Estimates for ideal, clean interfaces

Calculations on the LaBO₃ (100)/Gd₃BiO₃ (20-1) interface with surrogate r²SCAN+rVV10 yield a work of separation (WoS) of 1.5 J m⁻².
Calculations on Fm-3m LaTe(100) on Fm-3m Pt(110) with surrogate r²SCAN+rVV10 yield a work of separation (WoS) of 3.1 J m⁻².
With surrogate r²SCAN+rVV10, we obtain for the Li₂Se (110)/RbHoS₂ (10-14) interface a work of separation (WoS) of 0.6 J m⁻².
With surrogate r²SCAN+rVV10, we obtain for Immm Nb3B4(001) on Pm-3n Nb3Au(100) a work of separation (WoS) of 4.5 J m⁻².